Machine-learning estimates for materials that may not exist (not calculations)

| compound | space group | functional | remark | estimated VBM–CBM gap [eV] |
|---|---|---|---|---|
| Ti2I3Cl3 | Pm | ML-HSE06 hybrid DFT | - | 2.26 |
| Cs3KSc32Te30O10 | Pmm2 | ML-HSE06 hybrid DFT | - | 0.00 |
| Mn4Ag2Pd3S3 | Cmcm | ML-HSE06 hybrid DFT | - | 0.00 |
| Cs4La5Sn3S12 | Immm | ML-HSE06 hybrid DFT | - | 0.00 |
| Sr5Na3O12F | P63/m | ML-HSE06 hybrid DFT | - | 4.45 |
| FeCr2Ta3(ClO4)6 | P21 | ML-HSE06 hybrid DFT | - | 3.21 |
| RbNaMg2Si4O10F2 | C2/m | ML-HSE06 hybrid DFT | - | 7.04 |
| AgPF6 | R-3 | ML-HSE06 hybrid DFT | - | 5.60 |
| SmZr2TlC2O10 | C2 | ML-HSE06 hybrid DFT | 4f levels left out | 5.25 |
| Al5AsN4 | Cmc21 | ML-HSEsol | - | 3.28 |
| BaAu2NbS4 | C2/m | ML-HSE06 hybrid DFT | - | 0.00 |
| YLi3P3 | P63/mmc | ML-HSE06 hybrid DFT | - | 0.00 |